Surrogate-model predictions

## tungstenite (tungsten disulfide) in P6_3/mmc, no. 194, Mo-for-W substitution adjacent to a Nb-for-W substitution
estimated HSE06 results
E_bind (neutral defects, positive = bound): -0.17 eV

## GaSb in F-43m, Sn migration by the interstitial mechanism, zinc-blende, charge -2
ML-predicted r²SCAN results
migration barrier: 1.03 eV

## alpha-quartz silica in P3_221, no. 154, C-for-O substitution adjacent to a Se-for-O substitution
estimated HSE06 results
remark: shallow levels aren't counted
(+/0) CTL above the VBM: 2.88 eV

## boron nitride (BN) in F-43m, no. 216, I-for-N substitution adjacent to interstitial Na
ML-predicted HSE06 results
remark: shallow levels aren't counted
(+/0) CTL above the VBM: 5.27 eV

## cubic diamond (carbon), substitutional S adjacent to interstitial Co
estimated HSE06 results
E_bind (EF at midgap, positive = bound): 0.25 eV

## 2H-aluminum nitride, Mn-for-Al substitution adjacent to an O-for-N substitution
ML-estimated HSE06 results
E_bind (EF at midgap, positive = bound): 1.11 eV

## β-silicon nitride, C-for-Si substitution adjacent to a Zn-for-Si substitution
ML-estimated HSE06 results
remark: shallow levels aren't counted
(+/0) CTL above the VBM: 0.22 eV

## zinc-blende indium phosphide in F-43m, no. 216, H interstitial migration, charge state -1
surrogate r²SCAN results
migration barrier: 1.17 eV